Al2Zn2TaN5 (#6) / ML-r2SCAN meta-GGA / predicted energy gap 2.14 eV
P63/mcm Hf5Ge3(0001) on P-3m1 La2O3(0001) / ML-r²SCAN+rVV10 (remark: this method failed a lab check) / interfacial work of separation 1.91 J/m^2
K5NaSbRh2Br15 (P-3c1) / ML-HSE06 hybrid DFT / predicted energy gap 2.42 eV
Fm-3m TaN(100) on F-43m YNiSb(110) / ML-r²SCAN+rVV10 (remark: this method failed a lab check) / interfacial work of separation 1.91 J/m^2
YbTa15Mn3InPt (P4/mmm), (001) surface / ML-r²SCAN+rVV10 / work function φ 3.50 eV
amorphous As14Ge9Sb35Te42 / an ML model of a learned potential / ρ 5.82 g/cc
SrGeW2O9 (#10) / ML-r²SCAN+rVV10 / effective mass (holes) 3.2 m_e
CaY2HfFe2Bi6 (#129) / ML-PBEsol+SOC / intrinsic resistivity at 300 K 42.4 micro-ohm cm
Sc4Pd3Zn (#229), neutral Zn monovacancy (V_Zn), in the zinc-rich limit / ML-r2SCAN meta-GGA / E_f 1.25 eV
Sc2Ta3C4 (#12) / ML-r2SCAN meta-GGA / ħω_p 3.43 eV
InTa3O6 (#189) / ML-r2SCAN meta-GGA / predicted energy gap 0.00 eV
Ba3Ga3VSi2O14 (#150), 300 K / ML-r2SCAN meta-GGA / kL (no isotope scattering) 2.51 W/(m K)